Q: What does ML-r2SCAN+rVV10 give for KTiO(NO3)3 (P21/c)?
A: The heat of formation is -1.14 eV/atom.

Q: What does ML-DFT (r2SCAN) give for V6Fe6Si4Hg3O31(-112) (P-1)?
A: The valence band maximum below the vacuum level is 5.33 eV.

Q: What does ML-DFT (r2SCAN) give for the (100) facet of AlTaO4 (aluminum tantalum oxide) (C2/m)?
A: The specific surface energy is 1.21 J/m².

Task: estimate the ML-DFT (r2SCAN) result for Ti3Tl on amorphous HfO2 with 4.5 O/nm² between them (remark: a learned potential made the glass; this method failed a lab check).
Answer: eWF 3.71 eV

Task: estimate the ML-DFT (r2SCAN) result for the (010) facet of PtPd2Se2 (platinum palladium selenide) (Ibam).
Answer: r²SCAN ΔE_ads(F) 0.94 eV

Task: estimate the ML-DFT (r2SCAN) result for a largely disordered La/a-ZrO2 gate stack, with 2 O/nm² at the interface (remark: a learned potential made the glass).
Answer: unrelaxed work of separation 4.53 J/m²

Task: estimate the ML-r2SCAN+D3 result for non-crystalline Se0.87Sb0.13 (remark: a learned potential made the glass).
Answer: predicted energy gap excluding band tails 1.27 eV

Q: What does ML-hybrid DFT (HSE06) give for Y6Sc3Be2ZnN3 (P-6m2)?
A: The predicted band gap is 0.00 eV.